{"compound": "Zr6AuGa", "space_group": "Pm-3", "method": "ML-r2SCAN meta-GGA", "plasma frequency ωp [eV]": 3.3}
{"compound": "BaNb5ZnMo3As2Au", "space_group": "R3m", "method": "ML-r2SCAN meta-GGA", "plasma frequency ωp [eV]": 2.8}
{"compound": "Y4OsZn", "space_group": "F-43m", "method": "ML-r2SCAN meta-GGA", "plasma frequency ωp [eV]": 1.3}
{"compound": "YMg6Al", "space_group": "Amm2", "method": "ML-r2SCAN meta-GGA", "plasma frequency ωp [eV]": 4.2}
{"compound": "VMoPt2C2", "space_group": "R-3m", "method": "ML-r2SCAN meta-GGA", "plasma frequency ωp [eV]": 5.2}
{"compound": "V5NiRh2", "space_group": "P-4m2", "method": "ML-r2SCAN meta-GGA", "plasma frequency ωp [eV]": 3.1}
{"compound": "TaPt5Cu2", "space_group": "I4/mmm", "method": "ML-r2SCAN meta-GGA", "plasma frequency ωp [eV]": 3.5}
{"compound": "V2NiPd9", "space_group": "P1", "method": "ML-r2SCAN meta-GGA", "plasma frequency ωp [eV]": 2.5}